| Crystal | Symmetry | Functional | Density [g/cm³] |
|---|---|---|---|
| Ba₂SiSe₃S | P2₁/m | ML-HSE06 | 4.49 |
| Y-Cu-Pb compound Y₅CuPb₃ | P3̄m1 | ML-r²SCAN | 7.58 |
| LaPtTaO₆ (lanthanum platinum tantalum oxide) | Pc | ML-r²SCAN | 8.97 |
| MgSc₂SiN₄ | P2₁/m | ML-r²SCAN | 3.78 |